Properties predicted by machine learning for materials that may not exist

[ML-r2SCAN+rVV10] RbAlGeS3 in P21/m, No. 11: electron effective mass = 0.55 electron masses
[ML-r2SCAN+rVV10] Be2Si3Hg4Se8S4 in I-4: electron effective mass = 0.212 electron masses
[ML-HSE06 with spin-orbit coupling where it matters, over all directions] InAsTe3 in Pnma: electron effective mass = 0.28 electron masses
[ML-r2SCAN+rVV10] cesium tetrachloropalladate(II) (Cs2PdCl4) in P4/mmm, No. 123: electron effective mass = 1.41 electron masses
[ML-r2SCAN+rVV10] C16H11F3As2O3 in P-1, No. 2: electron effective mass = 6.2 electron masses
[ML-r²SCAN] MnSnSb2 (manganese tin antimonide) in I-42d, No. 122: electron effective mass = 0.277 electron masses
[ML-r2SCAN+rVV10] LiICl6 in C2/m, No. 12: electron effective mass = 1.22 electron masses
[ML-r2SCAN+rVV10] U2Cu3AgBr3Cl9 in P2/c, No. 13: electron effective mass = 15.9 electron masses
[ML-r2SCAN+rVV10] Cs2YScSe4 (cesium yttrium scandium selenide) in P-3m1, No. 164: electron effective mass = 0.62 electron masses
[ML-r2SCAN+rVV10] Tl4As2S5 in Cm, No. 8: electron effective mass = 0.49 electron masses
[ML-r2SCAN+rVV10] Ba2FePaS6 (barium iron protactinium sulfide) in P21/c, No. 14: electron effective mass = 6.0 electron masses
[ML-r2SCAN+rVV10] CsKRb6Hf4Se12 in R3, No. 146: electron effective mass = 1.71 electron masses
[ML-r²SCAN] Cs4KRbGa2F12 in R-3, No. 148: electron effective mass = 0.49 electron masses
[ML-r2SCAN+rVV10] Sr3TeSe2 in Immm: electron effective mass = 0.38 electron masses
[ML-r²SCAN] Sr3MgLa2Cu6O13 in Cm: electron effective mass = 1.23 electron masses
[ML-r2SCAN+rVV10] Ba6Ca7Mg2Sb6P8 in Pmn21: electron effective mass = 0.45 electron masses
[ML-r²SCAN] PbHg3F8 (lead mercury fluoride) in Pm-3m, No. 221: electron effective mass = 0.63 electron masses
[ML-r²SCAN] CsCdInS3 in Cmcm: electron effective mass = 0.260 electron masses
[ML-r2SCAN+rVV10] MgSb2P2H8Cl14 in C2/c, No. 15: electron effective mass = 2.50 electron masses
[ML-r2SCAN+rVV10] FrCaBiCl6 (francium calcium bismuth chloride) in P312, No. 149: electron effective mass = 1.61 electron masses
[ML-r2SCAN+rVV10] C3H6K2N10O4 in P-1: electron effective mass = 14.9 electron masses
[ML-r²SCAN] BiZnF5 (bismuth zinc fluoride) in C2/c, No. 15: electron effective mass = 1.01 electron masses
[ML-r²SCAN] CdPdO2 (cadmium palladium oxide) in C2/m, No. 12: electron effective mass = 0.61 electron masses
[ML-r2SCAN+rVV10] C10H7NSn in P-1, No. 2: electron effective mass = 4.2 electron masses
[ML-r²SCAN] Na7VN4 in P42/nmc: electron effective mass = 0.76 electron masses
[ML-HSE06 with spin-orbit coupling where it matters, over all directions] lanthanum disilicate (La2Si2O7) in Pnma, No. 62: electron effective mass = 3.9 electron masses
[ML-r2SCAN+rVV10] Ba3SeO6 in R-3, No. 148: electron effective mass = 0.67 electron masses
[ML-r²SCAN] Ni2In2O5 (nickel indium oxide) in C2, No. 5: electron effective mass = 0.269 electron masses
[ML-r2SCAN+rVV10] C12H10N2O2 in Immm, No. 71: electron effective mass = 3.6 electron masses
[ML-r2SCAN+rVV10] C28H34ScN6O10 in P-1, No. 2: electron effective mass = 13.4 electron masses
[ML-r2SCAN+rVV10] OsRe2I9 (osmium rhenium iodide) in P21/m, No. 11: electron effective mass = 7.6 electron masses
[ML-r²SCAN] CuGaAlF7 (copper gallium aluminum fluoride) in Imma, No. 74: electron effective mass = 0.62 electron masses